Formula & Space group & Functional & Estimated bandgap [eV] \\
\hline
ordered RhCd$_{0.5}$Zn$_{0.5}$ & Fm$\bar{3}$m & ML-DFT (r2SCAN) & 0.00 \\
NpO3 & I4/mcm & ML-r²SCAN+U & 1.71 \\
NaZnBi$_6$ & R$\bar{3}$ & ML-r²SCAN+rVV10 & 0.00 \\
Rb3CeGe2Bi2S8 & P-1 & ML-r²SCAN+rVV10 & 0.70 \\